Estimates, from a fitted model

Table. ML-estimated forbidden gap [electron volts].
ErAs₅ (P2₁/m) is 0.49
ZrHg₃Te₂Br₆ is 2.3
Fe₁.₉₄₅P₀.₀₂₈Cl₀.₀₀₄₉O₃ (R3̄c) is 2.2
Cs₂HgS₀.₂Se₁.₈ is 2.7
RbTl4S3 is 1.5
NbRb₃Se₄ is 2.5
Bi1.2Sb0.8Te3 is 0.15
Pb₅Mo₃Cu₂Na₆CO₂₁ is 2.4